Pnma Ca2Si(011) on P2/c ZnWO4(010)
functional: ML-r2SCAN+rVV10
remark: this method failed a lab check
work of separation: 1.41 J/m^2

film of HoMg(110) on RbHoSe2(10-14)
functional: ML-r2SCAN+rVV10
remark: this method failed a lab check
work of separation: 0.85 J/m^2

film of cubic ZrO2(110) on CaWO4(001)
functional: ML-r2SCAN+rVV10
remark: this method failed a lab check
work of separation: 1.18 J/m^2

film of tetragonal ZrO2(101) on CuPN2(100), fit 3
functional: ML-r2SCAN+rVV10
remark: this method failed a lab check
work of separation: 1.55 J/m^2

Pm-3m CsAu(100) on Pm-3m BaNbO3(111)
functional: ML-r2SCAN+rVV10
remark: this method failed a lab check
work of separation: 1.97 J/m^2

film of YMg(100) on Si(110)
functional: ML-r2SCAN+rVV10
remark: this method failed a lab check
work of separation: 3.02 J/m^2

Pm-3m ScPd3(100) on Fm-3m VH2(111)
functional: ML-r2SCAN+rVV10
remark: this method failed a lab check
work of separation: 2.76 J/m^2

film of Bi2In4S9(101) on Al6S7(101) [P21/m]
functional: ML-r2SCAN+rVV10
remark: this method failed a lab check
work of separation: 0.62 J/m^2